Machine-learning estimates for materials that may not exist (not simulated directly)

| Crystal | Space group | Method | Static k value |
|---|---|---|---|
| Ag2CuMnO4 | C2/m, no. 12 | ML-r²SCAN+U and HSE06 | 11.0 |
| Cd2GeO4 | P21/c, no. 14 | ML-r2SCAN | 12.5 |
| olivine Mg2GeO4 | - | ML-r²SCAN0 | 7.1 |
| Ra2BiScO6 | Pn-3m, no. 224 | ML-r2SCAN | 25.8 |
| ordered Mg0.2Zn0.8O | P3m1, no. 156 | ML-r2SCAN | 8.2 |
| ordered BaTe0.5S0.5 | P21, no. 4 | ML-r2SCAN | 13.4 |
| Ca2GeO4 | I41/acd, no. 142 | ML-r²SCAN+U, with HSE06's ε∞ | 12.8 |
| LiNbO3-type NiTiO3 | - | ML-r2SCAN | 22.6 |
| CsNaSiF6 | P312, no. 149 | ML-r2SCAN | 4.86 |
| ordered Ga0.25Al0.75N | Pmn21, no. 31 | ML-r2SCAN | 8.6 |
| Cs2KTaO4 | R-3, no. 148 | ML-PBE0 | 7.6 |
| Zn2Pt3O8 | P4332, no. 212 | ML-r²SCAN0 | 8.8 |